Within ML-DFT (r2SCAN), NaAg2 (space group Fd-3m) is found to have an electrical resistivity at 300 K of 5.7 uOhm cm.